Properties predicted by machine learning for materials that may not exist (not calculations)

Task: estimate the ML-DFT-r2SCAN result for ScNi2Ir3 intermetallic (P6/mmm).
Answer: interband part of Im ε(ω) at a photon energy of 2 eV 29.4

Q: What does ML-DFT-r2SCAN give for the manganese nickel antimonide MnNi2Sb6 (P-31m)?
A: The interband part of Im ε(ω) at a photon energy of 2 eV is 33.7.

Q: What does ML-DFT-r2SCAN give for Sr6Co4Ni10Mo3Pd9 (P-3)?
A: The interband part of Im ε(ω) at a photon energy of 2 eV is 22.8.

Q: What does ML-DFT-r2SCAN give for V4GeC2Sb (P-6m2)?
A: The interband part of Im ε(ω) at a photon energy of 2 eV is 18.6.

Task: estimate the ML-DFT-r2SCAN result for the manganese palladium platinum arsenide MnPdPt4As (I4/mmm).
Answer: interband part of Im ε(ω) at a photon energy of 2 eV 25.9

Q: What does ML-DFT-r2SCAN give for YSn4Zn5 intermetallic (P4/mmm)?
A: The interband part of Im ε(ω) at a photon energy of 2 eV is 27.2.

Task: estimate the ML-DFT-r2SCAN result for SrCaFe6B (Fm-3m).
Answer: interband part of Im ε(ω) at a photon energy of 2 eV 17.4

Task: estimate the ML-DFT-r2SCAN result for the yttrium nickel rhodium silicide Y2Ni3RhSi4 (P-4m2).
Answer: interband part of Im ε(ω) at a photon energy of 2 eV 14.6

Task: estimate the ML-r2SCAN+rVV10 result for the yttrium tin sulfide Y2SnS (R-3m).
Answer: interband part of Im ε(ω) at a photon energy of 2 eV 13.0

Task: estimate the ML-DFT-r2SCAN result for NdGa5Cu2Ag5Os2 (C2/m).
Answer: interband part of Im ε(ω) at a photon energy of 2 eV 18.2

Task: estimate the ML-DFT-r2SCAN result for Cu6Ga8Al (P-31m).
Answer: interband part of Im ε(ω) at a photon energy of 2 eV 27.1

Q: What does ML-DFT-r2SCAN give for AsIrPd2Ga4 (R-3m)?
A: The interband part of Im ε(ω) at a photon energy of 2 eV is 15.2.

Task: estimate the ML-r2SCAN+U result for Ag4MnCl6N (F-43m).
Answer: interband part of Im ε(ω) at a photon energy of 2 eV 0.94

Q: What does ML-r2SCAN+rVV10 give for the lanthanum gold zinc telluride LaAu2ZnTe4 (I-42m)?
A: The interband part of Im ε(ω) at a photon energy of 2 eV is 5.97.

Q: What does ML-DFT-r2SCAN give for Ca3Ni2Ti7 intermetallic (Cmmm)?
A: The interband part of Im ε(ω) at a photon energy of 2 eV is 19.1.

Q: What does ML-DFT-r2SCAN give for Y3Rh2Sn3 (Cmcm)?
A: The interband part of Im ε(ω) at a photon energy of 2 eV is 14.3.

Task: estimate the ML-DFT-r2SCAN result for Pt2Ta9Se6 (P-62m).
Answer: interband part of Im ε(ω) at a photon energy of 2 eV 17.7

Q: What does ML-DFT-r2SCAN give for Rh3Ge2 (Cmcm)?
A: The interband part of Im ε(ω) at a photon energy of 2 eV is 20.8.

Task: estimate the ML-DFT-r2SCAN result for Sc2BCuGa4 (P-4m2).
Answer: interband part of Im ε(ω) at a photon energy of 2 eV 22.4

Q: What does ML-DFT-r2SCAN give for Ti3V2IrRh6 (I-4m2)?
A: The interband part of Im ε(ω) at a photon energy of 2 eV is 36.5.

Q: What does ML-DFT-r2SCAN give for La2RhIrSn2 intermetallic (Pmc21)?
A: The interband part of Im ε(ω) at a photon energy of 2 eV is 15.4.

Q: What does ML-DFT-r2SCAN give for CaNi4As3 (P4/mmm)?
A: The interband part of Im ε(ω) at a photon energy of 2 eV is 11.7.

Task: estimate the ML-DFT-r2SCAN result for LaMgAg2Ru intermetallic (I-4m2).
Answer: interband part of Im ε(ω) at a photon energy of 2 eV 18.6

Task: estimate the ML-DFT-r2SCAN result for Y3Mg3TiIrZn (P-6).
Answer: interband part of Im ε(ω) at a photon energy of 2 eV 19.3

Task: estimate the ML-DFT-r2SCAN result for Zr2CuGe6Rh3 (Cmmm).
Answer: interband part of Im ε(ω) at a photon energy of 2 eV 22.2

Q: What does ML-DFT-r2SCAN give for TiV3Zn2N2 (P3m1)?
A: The interband part of Im ε(ω) at a photon energy of 2 eV is 23.3.

Task: estimate the ML-r2SCAN+rVV10 result for LiGe3Te4 (Pm).
Answer: interband part of Im ε(ω) at a photon energy of 2 eV 27.7

Task: estimate the ML-DFT-r2SCAN result for Rh3CoBa4 intermetallic (Pm).
Answer: interband part of Im ε(ω) at a photon energy of 2 eV 16.7

Task: estimate the ML-DFT-r2SCAN result for Sc4GeO2As (P-3m1).
Answer: interband part of Im ε(ω) at a photon energy of 2 eV 13.2

Q: What does ML-DFT-r2SCAN give for Pd9Ge2Bi (P4/mmm)?
A: The interband part of Im ε(ω) at a photon energy of 2 eV is 38.5.

Task: estimate the ML-DFT-r2SCAN result for Mg2Cu7Ga3 (P2/m).
Answer: interband part of Im ε(ω) at a photon energy of 2 eV 13.5

Task: estimate the ML-DFT-r2SCAN result for SrY2Zn2Zr2 intermetallic (R-3m).
Answer: interband part of Im ε(ω) at a photon energy of 2 eV 19.4